Surrogate-model predictions for known or invented materials (not first-principles results):

Q: What does ML-DFT (r2SCAN) give for PrRuRh (space group Cmcm)?
A: The elastic stiffness constant C11 is 195 GPa.

Q: What does ML-r²SCAN shifted to the HSE06 gap give for In3FeO6 (space group R-3)?
A: The optical anisotropy Δn in the long-wavelength limit is 0.027.

Task: estimate the ML-DFT (r2SCAN) result for a Zn3AuAl2(131) slab (space group Cmmm).
Answer: isotropic part of the surface stress tensor (positive for tension) 2.2 N/m

Task: estimate the ML-DFT (r2SCAN) result for W2Rh3Pt3 (space group Pm).
Answer: localized surface plasmon resonance quality factor −ε1/ε2 at 633 nm 0.0